formula; theory; remark; electron barrier from the first layer into the second [eV]
Hg0.1875Cd0.8125Se/Al0.5Ga0.5As0.1875Sb0.8125 on a (001) GaSb substrate; ML-HSE06 + SOC; this method failed a lab check; 1.17